Properties predicted by machine learning for possibly hypothetical materials (not calculations):

Calculations on KNaTiO3 in Cmcm with ML-r2SCAN meta-GGA yield a strongest infrared line of 476 cm-1.